{"formula": "Zn4NiZr(010) surface", "sg": "P-1, No. 2", "xc": "ML-r2SCAN", "work function [eV]": 4.3}
{"formula": "NbHSeS", "sg": "R3m, No. 160", "xc": "ML-r²SCAN+rVV10", "energy of formation [eV per atom]": -0.9}
{"formula": "barium hexafluoropalladate", "sg": "P-1, No. 2", "xc": "ML-HSE06", "electronic permittivity": 2.8}
{"formula": "junction between GaSb0.4375As0.5625 and In0.625Al0.375As0.5625P0.4375 on InSb(001)", "xc": "ML-HSE06+SOC", "remark": "this method failed a lab check", "electron barrier from the first layer into the second [eV]": 0.4}
{"formula": "FeMnGeO4(001) surface", "sg": "Pnma, No. 62", "case": "from the bulk band edges", "xc": "ML-r2SCAN", "ionization potential [eV]": 4.9}
{"formula": "Ti2TaAu", "sg": "P4/mmm", "xc": "ML-r2SCAN", "plasma frequency [eV]": 4.5}
{"formula": "PdTeSe glass (atomic ratio Pd:Te:Se = 10:52:38)", "xc": "ML-HSE06", "remark": "a learned potential made the glass", "estimated gap without tail states [eV]": 1.4}
{"formula": "Y3ZnB", "sg": "P4/nmm", "xc": "ML-r2SCAN", "bulk modulus [GPa]": 61}
{"formula": "Sn3N4", "sg": "Fd-3m", "case": "Cr on Sn's site", "xc": "ML-r²SCAN with HSE06 band edges", "remark": "further charges may be stable", "transition level above valence band (0/-1) [eV]": 1.7}
{"formula": "Eu3Fr2I2Cl6", "sg": "P4/mbm, No. 127", "xc": "ML-r²SCAN+rVV10", "mean electron mass [electron masses]": 0.5}
{"formula": "MoV2Mn2", "sg": "C2/m, No. 12", "xc": "ML-r2SCAN", "shear modulus [GPa]": 71}
{"formula": "Ta3C2Zn2(0001) surface", "sg": "R-3m, No. 166", "xc": "ML-r2SCAN", "work function [eV]": 4.5}
{"formula": "Cu3SiO5", "sg": "Cmmm, No. 65", "xc": "ML-r2SCAN", "electronic permittivity": 4.8}
{"formula": "Ga5Al3As8", "sg": "P-4", "xc": "ML-HSE06", "estimated band gap [eV]": 1.8}
{"formula": "Al4V4Li(310) surface", "sg": "I4/m, No. 87", "xc": "ML-r2SCAN", "work function [eV]": 4.1}
{"formula": "junction between In0.1875Al0.3125Ga0.5As and Al0.5Ga0.5As0.0625P0.9375 on GaAs(001)", "xc": "ML-HSE06+SOC", "remark": "this method failed a lab check", "electron barrier from the first layer into the second [eV]": -0.2}
{"formula": "bismuth trifluoride", "sg": "P23, No. 195", "case": "F monovacancy", "xc": "ML-r²SCAN with HSE06 band edges", "remark": "further charges may be stable", "transition level above valence band (+1/0) [eV]": 4.6}
{"formula": "C-type ytterbium oxide(111) surface", "case": "from the bulk band edges", "xc": "ML-r2SCAN", "ionization potential [eV]": 5.3}
{"formula": "TiHf3Sr3N8", "sg": "R-3m, No. 166", "xc": "ML-HSE06", "estimated band gap [eV]": 0.0}
{"formula": "PdKPSe4", "sg": "I4/mcm, No. 140", "case": "neutral K monovacancy, K-rich", "xc": "ML-r2SCAN", "defect formation energy [eV]": 3.9}
{"formula": "ReSSe(1-11) surface", "sg": "P-1, No. 2", "xc": "ML-r2SCAN", "ionization potential [eV]": 5.4}
{"formula": "Zn16AuHf2(01-12) surface", "sg": "R3m, No. 160", "xc": "ML-r2SCAN", "surface energy [J/m²]": 1.3}
{"formula": "La9Sc3Ge2S8", "sg": "Pmmm", "case": "neutral S vacancy, S-rich", "xc": "ML-r2SCAN", "defect formation energy [eV]": 5.1}
{"formula": "In2Pd3La", "sg": "C2/m, No. 12", "xc": "ML-r2SCAN", "energy of formation [eV per atom]": -0.7}
{"formula": "monolayer ZrS3 on Ru(0001)", "xc": "ML-r²SCAN+rVV10", "unrelaxed work of separation [J/m²]": 3.0}
{"formula": "PtCuF6", "sg": "P-31c, No. 163", "case": "at 300 K", "xc": "ML-r2SCAN", "isotopically pure lattice thermal conductivity [W/(m K)]": 4}
{"formula": "Pt8LaSr3(0001) surface", "sg": "R32, No. 155", "xc": "ML-r2SCAN", "work function [eV]": 2.6}
{"formula": "Mg2CoHf6", "sg": "P-62m, No. 189", "case": "paired Co-on-Mg and Mg-on-Co antisites, charge: 0", "xc": "ML-r2SCAN", "energy to exchange two nearby atoms [eV]": 1.3}
{"formula": "bilayer TaPdTe5", "xc": "ML-r²SCAN+rVV10", "remark": "this method failed a lab check", "work of separation [J/m²]": 0.35}
{"formula": "CoC8Se4F4·4H2O", "sg": "P-1, No. 2", "xc": "ML-r²SCAN+U+rVV10", "estimated band gap [eV]": 1.8}
{"formula": "Ti8Bi3N8", "sg": "Pmmm", "case": "(103) surface", "xc": "ML-PBEsol", "work function [eV]": 3.8}
{"formula": "magnesium silicon nitride(010) surface", "sg": "Pna21, No. 33", "case": "from the bulk band edges", "xc": "ML-HSE06", "ionization potential [eV]": 6.3}